Surrogate-model predictions

diamond-cubic Ge (space group Fd-3m), N on Ge's site next to interstitial Cu / ML-estimated HSE06 / binding energy (positive if they attract) (Fermi level at the conduction band's bottom): 1.11 eV
θ-Al2O3, As_i migration, +1 charge state / ML-predicted HSE06 / migration barrier: 0.56 eV
bromellite (BeO), pair made of F on the O site and Se on the O site / ML-predicted HSE06 / binding energy (positive if they attract) (F_O(-1) + Se_O(0) → F_O–Se_O(-1)): 1.09 eV
GaP, Au_i migration, -1 charge state / surrogate HSE06 / migration barrier: 0.76 eV
monoclinic Ga2O3, pair made of Mo on the Ga site and Si on the O site / ML-estimated HSE06 / binding energy (positive if they attract) (between neutral defects): 1.16 eV
4H-SiC (space group P63mc), Cr on Si's site next to Pt on C's site / ML-estimated HSE06 (remark: shallow levels aren't counted) / transition level above valence band (-1/-2): 2.6 eV
GaN, pair made of Mn on the Ga site and Y on the Ga site / ML-estimated HSE06 (remark: shallow levels aren't counted) / transition level above valence band (0/-1): 1.76 eV
ordered zinc-blende In0.5Ga0.5As, Pt_i migration, neutral / estimated r²SCAN / migration barrier: 0.49 eV
zinc-blende ZnSe (space group F-43m), Ga on Zn's site next to Ga on Zn's site / estimated HSE06 / binding energy (positive if they attract) (between neutral defects): 0.6 eV
monoclinic ZrO2 (space group P21/c, no. 14), pair made of Y on the Zr site and a Zr vacancy / ML-predicted HSE06 / binding energy (positive if they attract) (Y_Zr(-1) + v_Zr(-4) → Y_Zr–v_Zr(-5)): -0.5 eV
tetragonal SrTiO3, diffusion of O-site Te via O vacancies, +2 charge state / ML-r²SCAN / migration barrier: 1.57 eV
hexagonal La2O3, Ta_i migration, +2 charge state / ML-r²SCAN / migration barrier: 1.72 eV
ZnTe, pair made of Ca on the Zn site and Sb on the Zn site / estimated HSE06 / binding energy (positive if they attract) (Ca_Zn(0) + Sb_Zn(+1) → Ca_Zn–Sb_Zn(+1)): 0.14 eV
ordered Hf0.5Zr0.5O2 (space group Pc, no. 7), pair made of Re on the Hf site and a Hf vacancy, an ordered alloy / ML-HSE06 (remark: shallow levels aren't counted) / transition level above valence band (-5/-6): 5.4 eV
2H-MoS2, pair made of Ca on the Mo site and W on the Mo site / surrogate HSE06 (remark: shallow levels aren't counted) / transition level above valence band (-1/-2): 0.59 eV
AlN, pair made of a C interstitial and a Cr interstitial / surrogate HSE06 (remark: shallow levels aren't counted) / transition level above valence band (+6/+4): 0.13 eV
monoclinic HfO2 (space group P21/c, no. 14), pair made of Ca on the Hf site and a K interstitial / ML-HSE06 / binding energy (positive if they attract) (Ca_Hf(-2) + K_i(+1) → Ca_Hf–K_i(-1)): 0.82 eV
cubic CaF2, pair made of Ga on the F site and a K interstitial / estimated HSE06 / binding energy (positive if they attract) (Ga_F(+4) + K_i(+1) → Ga_F–K_i(+5)): -1.01 eV
C (space group Fd-3m, no. 227), pair made of a substitutional Si atom and a Cr interstitial / estimated HSE06 (remark: shallow levels aren't counted) / transition level above valence band (+2/+1): 1.78 eV
MgO, oxygen divacancy / ML-predicted HSE06 (remark: shallow levels aren't counted) / transition level above valence band (+1/0): 3.91 eV
zinc-blende ZnS, pair made of a S-on-Zn antisite defect and a Zn vacancy / estimated HSE06 / binding energy (positive if they attract) (S_Zn(+1) + v_Zn(0) → S_Zn–v_Zn(+1)): 0.89 eV
diamond cubic Si (space group Fd-3m), B on Si's site next to Sr on Si's site / ML-HSE06 / binding energy (positive if they attract) (B_Si(-1) + Sr_Si(+2) → B_Si–Sr_Si(+1)): 1.38 eV
α-SnO (space group P4/nmm, no. 129), pair made of Sc on the Sn site and a K interstitial / surrogate HSE06 / binding energy (positive if they attract) (Fermi level at mid-gap): 0.42 eV
cubic In2O3, pair made of a Mn interstitial and a vanadium interstitial / surrogate HSE06 (remark: shallow levels aren't counted) / transition level below conduction band (+5/+4): 1.41 eV